Estimates, from a fitted model

For each compound: ML-estimated volume per atom [Å^3]; ML-estimated Young's modulus [GPa]; ML-estimated hardness [GPa]
PPt2 | 15.0, 100, 4.60
orthorhombic Ba2LaInTe5 (space group Cmc2_1) | 36, 43, 1.75
C6H19O4Al2I | 11.0, 15, 1.52
KEu3GeO4F3 | 16.2, 90, 4.98
Rb3CuI5 | 43, 13, 0.464
NdNO3 | 13.3, 75, 2.49
Cs4GeS4 | 36, 18, 1.03
Mn2Ge2C5Br3O8 | 20, 24, 2.82
LiInFe2S4 | 21, 55, 2.16
Ru3BO6 | 9.7, 230, 16.2
BiSeCl (bismuth selenochloride) | 27, 32, 0.79
NdAuGa | 22, 100, 4.08
C20H16Cl4FeO8Se8 | 14.0, 17, 1.69
KNaP2O6 | 14.3, 49, 2.34
Cs6Ho21Te30.6O3.4Cl | 34, 46, 1.99
Cs2NiO2S6 | 26, 21, 1.88
Ca3La6AlFe3O18 | 12.9, 180, 7.8
Cu3Mo2H12C4B2O10 | 10.1, 46, 3.14
SnF | 19.6, 37, 1.60
Rb2H2C3S2O7F6 | 14.5, 16, 1.15
CoTe3 | 24, 120, 3.15
SrCdGaF7 | 13.7, 68, 2.59
NaRbMnH9 | 11.6, 31, 1.73
AuTeBrS3 | 26, 25, 1.26
HfCo0.06SnPt1.94 | 17.6, 120, 4.41
Y2V2CuO | 16.8, 130, 6.0
NiSmTl | 21, 80, 3.26
B2H6PdC6I2O (space group P21/c) | 14.9, 15, 1.98
Gd3CoSe | 25, 73, 2.75
KRb2TaS4 | 31, 19, 0.99
RbHo2Ag3Se5 | 25, 58, 1.33
Pr2MgGeO6 | 11.7, 210, 10.0